Surrogate-model predictions

With ML-predicted r²SCAN+rVV10, we obtain for the HfSi(110) (Pnma)/Sr2PdO3(001) (Immm) interface (remark: this method failed a lab check: work of separation) a work of separation of 1.53 J/m^2.
Calculations on the As(0001) (R-3m)/YOF(01-12) (R-3m) interface with ML-predicted r²SCAN+rVV10 (remark: this method failed a lab check: work of separation) yield a work of separation of 0.51 J/m^2.
Calculations on the InAs(100) (F-43m)/CuGaO2(01-12) (R-3m) interface with ML-predicted r²SCAN+rVV10 yield a work of separation of 0.78 J/m^2.
With ML-predicted r²SCAN+rVV10, we obtain for the KHoS2(10-11) (R-3m)/La2O2Se(0001) (P-3m1) interface a work of separation of 0.49 J/m^2.